At the ML-r2SCANh level, HgO₅Ti₂ (P1̄, No. 2) shows a static relative permittivity of 21.
According to ML-r2SCAN and HSE06, Ag₂CdF₁₂Mg₂Ru (P2/m, No. 10) has a static relative permittivity of 6.3.
According to ML-r²SCAN, GeTe2 (I-42d) has a static relative permittivity of 15.
According to ML-r²SCAN, Ag₂GaGeS₆Sm (P1, No. 1) has a static relative permittivity of 12.